tetragonal Li₄GdTa₃V₂O₁₅ in P4mm, No. 99 by ML-r²SCAN -> bandgap pressure coefficient αP -10 meV/GPa
orthorhombic Cs₃Sr₁₅Te₁₅As in Fmm2, No. 42 by ML-r2SCAN+rVV10 -> bandgap pressure coefficient αP -70 meV/GPa
monoclinic C₁₄H₂₀N₂GaO₂P in Cc, No. 9 by ML-r2SCAN+rVV10 -> bandgap pressure coefficient αP -97 meV/GPa
tetragonal K₈Na₂Li₁₄AsP₇ in P-4m2, No. 115 by ML-r²SCAN -> bandgap pressure coefficient αP 108 meV/GPa
cubic Na₄RhCl₇ in F-43m, No. 216 by ML-r²SCAN -> bandgap pressure coefficient αP 1 meV/GPa
Al11Sb5O28 in C2/m by ML-r²SCAN -> bandgap pressure coefficient αP 35 meV/GPa
tetragonal Ca₇MgZn₃Te₆S₅ in I-42d, No. 122 by ML-r2SCAN+rVV10 -> bandgap pressure coefficient αP -26 meV/GPa
tetragonal Li₃SnO₄ in P4₂/mnm, No. 136 by ML-r²SCAN -> bandgap pressure coefficient αP -1 meV/GPa